Machine-learning estimates, not calculations

- Pm$\bar{3}$n V$_3$Ge(110)/P6$_3$/mmc Ti$_2$InN(0001) junction: estimated r2SCAN+rVV10 interfacial work of separation 4.23 J m-2
- Pm$\bar{3}$m HfRu(110)/F$\bar{4}$3m GaAs(110) junction: estimated r2SCAN+rVV10 (remark: this method failed a lab check: work of separation) interfacial work of separation 2.61 J m-2
- Fm$\bar{3}$m ScSe(100)/Pnma CaSnO$_3$(010) junction: estimated r2SCAN+rVV10 (remark: this method failed a lab check: work of separation) interfacial work of separation 2.63 J m-2
- Amm2 KNbO$_3$(100)/P4/nmm NdSF(001) junction: estimated r2SCAN+rVV10 interfacial work of separation 0.51 J m-2